Within an ML model of the study of a defect (r2SCAN, against HSE06's band edges), an Y-on-K antisite defect in B₆K₉LuO₁₈Y₂ (No. 58) (remark: further charges may be stable) is found to have a formation energy of the defect with the Fermi level at mid-gap, under growth conditions that favour it of 0.2 eV.

Within ML-r2SCAN with HSE06 band edges, an interstitial H atom in As₂Ca₄O₉ (No. 14) (in the growth that favours it most) (remark: further charges may be stable) is found to have a defect formation energy at mid-gap of 0.4 eV.

Within ML-r2SCAN with HSE06 band edges, Br on O's site in BaZrO3 (Pm-3m) (in the growth that favours it most) (remark: further charges may be stable) is found to have a defect formation energy at mid-gap of 1.5 eV.

Interstitial Br in Zr3TiO8 (I-42m) (in the growth that favours it most) was studied in ML-r2SCAN with HSE06 band edges (remark: further charges may be stable), where its defect formation energy at mid-gap equals 6.7 eV.

Li substituting for Cd in Ag₂CdS₂Se₂Si (No. 5) (in the growth that favours it most) was studied in ML-r2SCAN with HSE06 band edges (remark: further charges may be stable), where its defect formation energy at mid-gap equals 0.0 eV.

As substituting for Te in GeRhTe (No. 61) (in the growth that favours it most) was studied in ML-r2SCAN with HSE06 band edges (remark: further charges may be stable), where its defect formation energy at mid-gap equals 0.6 eV.

Within ML-r2SCAN+rVV10 with HSE06 band edges, a vacant S site in Mg₄S₅Zn (No. 10) (in the growth that favours it most) (remark: further charges may be stable) is found to have a defect formation energy at mid-gap of 1.5 eV.

Within ML-r2SCAN with HSE06 band edges, Zn substituting for Al in Al₂S₃ (No. 141) (in the growth that favours it most) (remark: further charges may be stable) is found to have a defect formation energy at mid-gap of 0.5 eV.

Within ML-r2SCAN with HSE06 band edges, Se substituting for P in O₄PTl (No. 141) (in the growth that favours it most) (remark: further charges may be stable) is found to have a defect formation energy at mid-gap of 0.0 eV.

Within ML-r2SCAN with HSE06 band edges, vanadium substituting for Tb in CsCuSe₄Tb₂ (No. 63) (in the growth that favours it most) (remark: further charges may be stable) is found to have a defect formation energy at mid-gap of 0.9 eV.

La substituting for O in GeO₄Sn (No. 109) (in the growth that favours it most) was studied in ML-r2SCAN with HSE06 band edges (remark: further charges may be stable), where its defect formation energy at mid-gap equals 3.7 eV.

Within ML-r2SCAN with HSE06 band edges, Hf substituting for Ga in As₄Ga₂MgSi (No. 121) (in the growth that favours it most) (remark: further charges may be stable) is found to have a defect formation energy at mid-gap of 1.7 eV.

An interstitial Br atom in O₆Si₂Zr (No. 15) was studied in an ML model of the study of a defect (r2SCAN, against HSE06's band edges) (remark: further charges may be stable), where its formation energy of the defect with the Fermi level at mid-gap, under growth conditions that favour it equals 3.3 eV.

P substituting for Pb in O₈Pb₂Ti₃ (No. 12) (in the growth that favours it most) was studied in ML-r2SCAN+rVV10 with HSE06 band edges (remark: further charges may be stable), where its defect formation energy at mid-gap equals 0.8 eV.

Pd substituting for Ce in CeS₂ (No. 225) (in the growth that favours it most) was studied in ML-r2SCAN with HSE06 band edges (remark: further charges may be stable), where its defect formation energy at mid-gap equals 2.5 eV.

An interstitial H atom in CaFO₅SeV (No. 61) (in the growth that favours it most) was studied in ML-r2SCAN with HSE06 band edges (remark: further charges may be stable), where its defect formation energy at mid-gap equals 0.2 eV.

A vacant C site in C₁₆H₁₄ (No. 15) (in the growth that favours it most) was studied in ML-r2SCAN with HSE06 band edges (remark: further charges may be stable), where its defect formation energy at mid-gap equals 0.8 eV.

Within ML-r2SCAN+rVV10 with HSE06 band edges, Sc on Y's site in BaYAgTe3 (Cmcm) (in the growth that favours it most) (remark: further charges may be stable) is found to have a defect formation energy at mid-gap of 0.1 eV.

Cl substituting for O in As₃O₂S₃Si (No. 60) (in the growth that favours it most) was studied in ML-r2SCAN+rVV10 with HSE06 band edges (remark: further charges may be stable), where its defect formation energy at mid-gap equals 1.6 eV.

Within ML-r2SCAN+rVV10 with HSE06 band edges, a Sn-on-Ir antisite defect in Ir₂SSnTi₂ (No. 122) (in the growth that favours it most) (remark: further charges may be stable) is found to have a defect formation energy at mid-gap of 2.7 eV.

Within ML-r2SCAN with HSE06 band edges, La on Ba's site in BaHfN2 (P4/nmm) (in the growth that favours it most) (remark: further charges may be stable) is found to have a defect formation energy at mid-gap of -0.7 eV.

Mn on Ag's site in AgSbO3 (F-43m) was studied in an ML model of the study of a defect (r2SCAN, against HSE06's band edges) (remark: further charges may be stable), where its formation energy of the defect with the Fermi level at mid-gap, under growth conditions that favour it equals 0.1 eV.

A Hg-on-Tl antisite defect in HgS₄Tl₂ (No. 62) (in the growth that favours it most) was studied in ML-r2SCAN with HSE06 band edges (remark: further charges may be stable), where its defect formation energy at mid-gap equals 0.5 eV.

Si substituting for P in P₄Ru (No. 2) (in the growth that favours it most) was studied in ML-r2SCAN with HSE06 band edges (remark: further charges may be stable), where its defect formation energy at mid-gap equals 0.6 eV.

Ir on Cs's site in Cs4RhO5 (P21/m) was studied in an ML model of the study of a defect (r2SCAN, against HSE06's band edges) (remark: further charges may be stable), where its formation energy of the defect with the Fermi level at mid-gap, under growth conditions that favour it equals 2.6 eV.

Within an ML model of the study of a defect (r2SCAN+rVV10, against HSE06's band edges), an interstitial H atom in GaIn₃Sb₄ (No. 121) (remark: further charges may be stable) is found to have a formation energy of the defect with the Fermi level at mid-gap, under growth conditions that favour it of 1.8 eV.

Within ML-r2SCAN+rVV10 with HSE06 band edges, Se substituting for I in Br₂I₃Rb₅ (No. 12) (in the growth that favours it most) (remark: further charges may be stable) is found to have a defect formation energy at mid-gap of 0.7 eV.

Ir substituting for Sb in CuS₃Sb (No. 148) (in the growth that favours it most) was studied in ML-r2SCAN+rVV10 with HSE06 band edges (remark: further charges may be stable), where its defect formation energy at mid-gap equals 1.3 eV.

An interstitial Co atom in Bi₃NbO₇ (No. 20) was studied in an ML model of the study of a defect (r2SCAN, against HSE06's band edges) (remark: further charges may be stable), where its formation energy of the defect with the Fermi level at mid-gap, under growth conditions that favour it equals 1.0 eV.

Within ML-r2SCAN with HSE06 band edges, a Cu-on-Ca antisite defect in AsCaCu (No. 194) (in the growth that favours it most) (remark: further charges may be stable) is found to have a defect formation energy at mid-gap of 0.4 eV.

Within an ML model of the study of a defect (r2SCAN+rVV10, against HSE06's band edges), the W self-interstitial in O₄₈Pb₁₆WZr₁₅ (No. 1) (remark: further charges may be stable) is found to have a formation energy of the defect with the Fermi level at mid-gap, under growth conditions that favour it of 4.0 eV.

C substituting for O in HO₈P₂RbZn₂ (No. 2) (in the growth that favours it most) was studied in ML-r2SCAN with HSE06 band edges (remark: further charges may be stable), where its defect formation energy at mid-gap equals 5.3 eV.